Estimates, from a fitted model

For each compound: ML-estimated bandgap [electronvolts]; ML-estimated volume per atom [Å³]
Gd2SiI2: 0.46, 33
RbHoSe4: 1.72, 28
TmTa2NO5: 2.65, 11.9
Al0.2In0.8CuSe2: 1.22, 24
K7Li3In9Ag3Se20: 2.08, 29
Al4GaSbS9: 2.87, 23
Mn0.18SeSn0.82: 0.78, 26
Cd0.68Sm0.32F2.0575 (space group Fm-3m, no. 225): 6.62, 14.0
Rb2W5Se3O20: 3.43, 15.1
Rb3Yb3Cu2Se6O20: 2.94, 15.9
Ba0.005Fe0.995BiO3: 2.22, 12.9
CsSmTiSe4: 1.30, 31
Li9N0.3Se3.7: 3.27, 16.7
MgCPt2O6: 2.22, 10.7
Ag0.9K0.1In5S8: 1.85, 23
Cd0.93Bi0.07O (space group Fm-3m, no. 225): 2.56, 13.5